In place of calculations or measurements, all entries below give a machine-learned model's estimate of what the named method would yield. Some random noise has been added.

In ML-predicted hybrid DFT (HSE06), the association energy (positive if bound) for neutral pair from neutral constituents associated with a pair made of aluminum in an interstitial position and boron in an interstitial position (Al$_{\mathrm{i}}$–B$_{\mathrm{i}}$) in wurtzite ZnO (P6$_{3}$mc) is about -0.2 eV.
Density functional theory with ML-predicted hybrid DFT (HSE06) puts the binding energy (neutral defects, energy cost of separating the pair) for a hydrogen-on-sulfur substitution paired with a nitrogen interstitial (H_S–N_i) in 2H-WS2 at 3.5 eV.
For an aluminum–manganese defect pair (Al_i–Mn_i) in rutile germanium dioxide (P42/mnm, no. 136), the binding energy (positive if they attract) (between neutral defects) at the ML-predicted hybrid DFT (HSE06) level of theory is about -0.5 eV.
Applied to Se on N's site next to Ti on Ga's site in wurtzite GaN (P63mc), ML-predicted hybrid DFT (HSE06) gives the pairing energy (neutral defects, energy released on pairing) as 0.80 eV.
